# Predictions of a model fitted to DFT for possibly hypothetical materials

amorphous Al52B48 oxide by ML-r²SCAN+rVV10 (remark: a learned potential made the glass) => mass density 2.56 g/cc
LaAlO3/LaGa0.5Sc0.5O3 interface (substrate: GdScO3(001)) by an ML model of a dielectric-dependent hybrid + SOC (remark: this method failed a lab check) => band offset CBM(LaGa0.5Sc0.5O3) − CBM(LaAlO3) 1.13 eV
cubic ZrMo2(100)/hexagonal WC(10-10), fit 2 by ML-r²SCAN+rVV10 (remark: this method failed a lab check) => interface separation energy 5.20 J/m^2
cubic MgO (space group Fm-3m, #225), Mn interstitial (Mn_{i}), under the most favorable growth conditions for the defect by ML-r²SCAN with HSE06 band edges (remark: further charges may be stable) => ΔH_f (E_F = E_VBM + E_g/2) 5.87 eV